Estimates, from a fitted model

For each compound: ML-estimated bandgap [eV]; ML-estimated formation enthalpy per atom [eV/atom]
BaYCuS3 = 2.41 -1.96
YFe0.65Cr0.35O3 = 1.83 -2.96
Cd0.9Zn0.1Br2 = 4.38 -1.09
Ba1.78Sr0.1Ta15O32 = 0.28 -2.96
Ba3InP3S12 = 3.26 -1.21
BaZnGeS4 = 3.55 -1.28
Ba2Ni0.04O6SbSc0.96 = 3.75 -3.02
Sr0.75Ba0.25Yb2Te4 = 1.19 -1.63
Rb2PtO2 = 2.05 -1.22
SnO0.86Se1.14 = 1.46 -0.95
Ba3MoN4 = 2.04 -1.00
K2.7Na0.3LaV2O8 (P21/c) = 3.73 -2.73
Rb0.6Cs0.4NdNb2O7 = 3.52 -3.05
Li3Cr2Cd3Sb7 = 0.27 -0.21
Nd2NiS4 = 1.34 -1.80
BeAl2ZnTeSe4 = 3.14 -0.91
Tb4GaSbO5.4S3.6 = 2.43 -2.71
RbPrO2 = 4.42 -2.86
BaGaAl0.99In0.01S4 (P4/nbm) = 4.15 -1.62
K3La3MgZr3S13 = 2.39 -2.02
ZnTe0.92Se0.08 = 2.19 -0.62
TeP2 (Pnma) = 1.18 -0.04
EuAgAsSe4 (Ama2) = 1.30 -0.76
RbYbP2O7 = 3.81 -2.95